Estimates, from a fitted model

Columns: ML-estimated a-axis lattice constant [Å]; ML-estimated thermal conductivity [W/(m K)]; ML-estimated formation enthalpy [eV/atom]; ML-estimated Young's modulus [GPa]; ML-estimated melting point [K]
AgIn₀.₁₅Ga₀.₈₅Te₂ (I4̄2d, no. 122), 6.35 1.2 -0.32 46.0 990
Ho2GdSi (Fm-3m), 6.34 4.9 -0.56 84 1674
TaTiNbC₃ (Fm3̄m, no. 225), 3.912 33 -0.86 515 3381
Mo₀.₈₈Ti₀.₁₂ (Im3̄m, no. 229), 5.363 100 -0.11 301 2540
Mn3Cu0.23Ag0.77N0.91 (Pm-3m), 4.006 9 -0.22 195 1350
Ta₀.₀₉Pt₀.₉₁ (Fm3̄m, no. 225), 7.24 30 -0.25 213 1924
Ba₃Cu₅O₈ (R3̄m, no. 166), 4.657 3.5 -1.61 110 1570
Cs₂Cr₃TeO₁₂ (P6₃, no. 173), 7.30 1.6 -1.80 31.5 911
Cs₂NaBiW₃Se₁₂ (R3c, no. 161), 11.56 0.50 -0.63 23.2 956
Tm4Ge2S3O7 (I41/amd), 9.84 2.5 -2.85 147 1810
SnGaTe₃ (P3̄1m, no. 162), 7.31 0.74 -0.30 35.6 830
Sr₅Ge₃H (I4/mcm, no. 140), 8.47 1.0 -0.62 55 1314
Ca₅Ir₀.₁Ta₃.₉O₁₅ (P3̄c1, no. 165), 6.49 2.1 -3.28 189 2076
Li₂Co₃B (P4₃32, no. 212), 6.90 15 -0.15 132 1223
SmSiH₃SO₇ (P4₁, no. 76), 7.67 1.3 -2.19 85 901
Co₃(SnSe)₂ (R3̄m, no. 166), 5.429 1.9 -0.28 128 1140